Estimates for ideal, clean interfaces

formula  theory  remark  work of separation [J/m²]
film of hexagonal tantalum diboride (101̄2) on orthorhombic cesium peroxide (010)  ML-r²SCAN+rVV10  this method failed a lab check: work of separation  1.65
film of tantalum nitride (101̄0) [P6̄m2] on CsCl-type NdCd(111)  ML-r²SCAN+rVV10  -  2.02
Immm V3B4(110) on F-43m CdTe(100)  ML-r²SCAN+rVV10  this method failed a lab check: work of separation  1.31
film of rhombohedral KYS₂(0001) on orthorhombic calcium bromide (010)  ML-r²SCAN+rVV10  -  0.13
film of rock-salt neodymium monotelluride (100) on fcc thorium(100)  ML-r²SCAN+rVV10  -  1.37
film of cubic hafnium oxide (110) on tetragonal CuBSe₂(101)  ML-r²SCAN+rVV10  -  0.97
film of cubic LuPd(100) on tetragonal NbPd₃(001)  ML-r²SCAN+rVV10  -  3.56
film of monoclinic alumina(100) on tetragonal BaHfN₂(001)  ML-r²SCAN+rVV10  -  0.69